Machine-learning estimates for real and hypothetical materials (not simulated directly).

With ML-r2SCAN+rVV10, we obtain for cubic Ti$_7$SnSe$_8$ (I$\bar{4}$3m, #217) a total magnetic moment per atom of 0.001 μB/atom.
Calculations on trigonal GdInO$_2$ (P$\bar{3}$m1, #164) with ML-rev-vdW-DF2 yield a total magnetic moment per atom of 0.000 μB/atom.